Estimates, from a fitted model

Columns: ML-estimated formation enthalpy [eV/at.]; ML-estimated mean atomic volume [Å³]; ML-estimated bulk modulus B [GPa]; ML-estimated highest Raman-active frequency [cm⁻¹]; ML-estimated hardness [GPa]
P2Te, -0.05 25 27.2 460 3.09
TmNi4P, -0.69 13.0 169 390 6.8
Ni2MnSi, -0.44 11.7 168 300 3.95
K2TcBr6, -1.28 31 15.8 260 0.86
Cu2Hf, -0.18 15.0 133 210 3.95
B4.172Te0.05Tb, -0.59 10.3 180 1200 25.3
AlPd4, -0.55 14.5 178 270 3.69
TmO13, -0.45 14.8 17.1 1600 1.98
Ta3Pb2, 0.04 21 104 200 2.93
Gd3Be3P5, -1.09 17.7 85 530 5.9
RbCaBr3, -2.29 35 17.7 210 0.332
B28Pt3, -0.07 7.7 229 1100 29.0
Rb3Mn3CdBr2Cl9, -1.76 28 20.2 290 0.68
monoclinic AgCS2 [P21/c], 0.06 18.8 22.1 1200 0.95
MnTl, 0.12 20 48.1 150 1.46
Ni7Ge2, -0.26 11.3 193 290 3.77
Ti3Ba2O8, -3.40 13.2 119 790 7.0
CaH2Cl2O, -1.93 15.8 29.6 2100 0.89
Li2Si, -0.25 15.7 35.2 490 3.38
LaCoS3, -1.50 19.3 77 370 3.23
Y2Sb5, -0.73 27 57 170 2.60
Rb4Cu2PI4Br7, -1.11 35 13.7 330 0.88
LaAl0.3Ni4.7, -0.29 14.5 137 310 5.5
Rb2NaLaBr6, -2.12 37 14.8 190 0.51
SmFeSe3, -1.27 22 67 240 2.51
cubic V3Te [Pm-3n], -0.28 14.9 166 310 7.0
KN6, 0.25 15.2 18.9 2100 0.97
ZrSc, -0.12 24 70 190 1.35
Cu0.94Zn0.06AsO5.5H4, -1.14 9.7 42.9 2900 2.96
AgCu2Se2, -0.16 18.9 66 220 0.76
SrCu1.7Si0.3, -0.18 22 47.2 270 3.16
monoclinic PdCl4 [P2/c], -0.41 24 15.5 430 1.16